# Learned estimates of DFT results (not first-principles results)

With ML-HSE06, we obtain for substitutional bromine on the sulfur site in Zn<sub>4</sub>(P<sub>2</sub>S<sub>6</sub>)<sub>3</sub> (C2/m, No. 12) (remark: further charges may be stable) a transition level ε(+/0) measured down from the CBM of 1.25 eV. Calculations on substitutional molybdenum on the arsenic site in Sr<sub>2</sub>CaAl<sub>2</sub>As<sub>4</sub> (C2/m, No. 12) with ML-HSE06 (remark: further charges may be stable) yield a transition level ε(+/0) measured down from the CBM of 0.64 eV. With ML-HSE06, we obtain for Sm on Cd's site in Cd3BeSe4 (P-43m) (remark: further charges may be stable; 4f levels left out) a transition level ε(+/0) measured down from the CBM of 0.01 eV. With ML-r2SCAN+rVV10 with HSE06 band edges, we obtain for substitutional antimony on the selenium site in Bi<sub>2</sub>Se<sub>3</sub> (R-3m, No. 166) (remark: further charges may be stable) a transition level ε(+/0) measured down from the CBM of 0.51 eV. Calculations on substitutional ruthenium on the vanadium site in Sr<sub>2</sub>VN<sub>3</sub> (C2/c, No. 15) with ML-DD-RSH-CAM (remark: further charges may be stable) yield a transition level ε(+/0) measured down from the CBM of 1.02 eV. Calculations on a vacancy on the antimony sublattice in half-Heusler TmPdSb with ML-r2SCAN with HSE06 band edges (remark: further charges may be stable; 4f levels left out) yield a transition level ε(+/0) measured down from the CBM of 0.16 eV. With ML-DD-RSH-CAM, we obtain for hydrogen at an interstitial site in β-AgAlO<sub>2</sub> (remark: further charges may be stable) a transition level ε(+/0) measured down from the CBM of 0.35 eV. With ML-r2SCAN with HSE06 band edges, we obtain for an yttrium antisite on the barium site in BaY<sub>2</sub>ZrO<sub>6</sub> (R3, No. 146) (remark: further charges may be stable) a transition level ε(+/0) measured down from the CBM of 0.60 eV. Calculations on substitutional chromium on the magnesium site in Mg<sub>3</sub>HgS<sub>4</sub> (P-43m, No. 215) with ML-DD-RSH-CAM (remark: further charges may be stable) yield a transition level ε(+/0) measured down from the CBM of 1.84 eV. Calculations on Ga vacancy in Ga8As7Sb (F-43m) with ML-HSE06 (remark: further charges may be stable) yield a transition level ε(+/0) measured down from the CBM of 0.71 eV. Calculations on substitutional beryllium on the boron site in BaZn(BO<sub>3</sub>)F (P-6, No. 174) with ML-HSE06 (remark: further charges may be stable) yield a transition level ε(+/0) measured down from the CBM of 4.72 eV. Calculations on substitutional indium on the sulfur site in Rb<sub>4</sub>WS<sub>5</sub> (P2<sub>1</sub>/m, No. 11) with ML-r2SCAN+rVV10 with HSE06 band edges (remark: further charges may be stable) yield a transition level ε(+/0) measured down from the CBM of 0.94 eV. Calculations on hydrogen at an interstitial site in YWN<sub>3</sub> (C2/c, No. 15) with ML-DD-RSH-CAM (remark: further charges may be stable) yield a transition level ε(+/0) measured down from the CBM of 0.86 eV. Calculations on interstitial oxygen in NiCl<sub>2</sub>Si<sub>2</sub>O<sub>8</sub> (C2/c, No. 15) with ML-HSE06 (remark: further charges may be stable) yield a transition level ε(+/0) measured down from the CBM of 3.93 eV. Calculations on F on O's site in Y2Si2O7 (P21/m) with ML-r2SCAN with HSE06 band edges (remark: further charges may be stable) yield a transition level ε(+/0) measured down from the CBM of 1.40 eV. Calculations on substitutional cerium on the scandium site in ScBO<sub>3</sub> (R-3c, No. 167) with ML-r2SCAN with HSE06 band edges (remark: further charges may be stable) yield a transition level ε(+/0) measured down from the CBM of 2.93 eV. With ML-DD-RSH-CAM, we obtain for substitutional neodymium on the zinc site in Ca<sub>2</sub>CuZn<sub>2</sub>P<sub>3</sub> (P6<sub>3</sub>/mmc, No. 194) (remark: further charges may be stable; 4f levels left out) a transition level ε(+/0) measured down from the CBM of 0.05 eV. With ML-r2SCAN with HSE06 band edges, we obtain for substitutional lanthanum on the beryllium site in Cu<sub>2</sub>BeGeS<sub>4</sub> (I-42m, No. 121) (remark: further charges may be stable) a transition level ε(+/0) measured down from the CBM of 0.19 eV. With ML-HSE06, we obtain for C vacancy in Rb2Te16PtC7 (P63/mmc) (remark: further charges may be stable) a transition level ε(+/0) measured down from the CBM of 0.85 eV. With ML-HSE06, we obtain for substitutional samarium on the calcium site in Ca<sub>2</sub>Ag<sub>2</sub>SiO<sub>5</sub> (C2, No. 5) (remark: further charges may be stable; 4f levels left out) a transition level ε(+/0) measured down from the CBM of 0.09 eV. Calculations on Si on Ga's site in In3GaAs4 (P-43m) with ML-r2SCAN+rVV10 with HSE06 band edges (remark: further charges may be stable) yield a transition level ε(+/0) measured down from the CBM of 0.00 eV. Calculations on hydrogen at an interstitial site in triclinic BiNbO<sub>4</sub> with ML-DD-RSH-CAM (remark: further charges may be stable) yield a transition level ε(+/0) measured down from the CBM of 0.89 eV. Calculations on substitutional vanadium on the titanium site in Bi<sub>2</sub>Ti<sub>2</sub>O<sub>7</sub> (C2/m, No. 12) with ML-HSE06 (remark: further charges may be stable) yield a transition level ε(+/0) measured down from the CBM of 1.47 eV. Calculations on Ni on Mg's site in Mg2Ge (Fm-3m) with ML-HSE06 (remark: further charges may be stable) yield a transition level ε(+/0) measured down from the CBM of 0.52 eV.